Estimates, from a fitted model

At room temperature the ML-estimated Young's modulus E of Zr0.9Nb0.1C is approximately 420 gigapascals.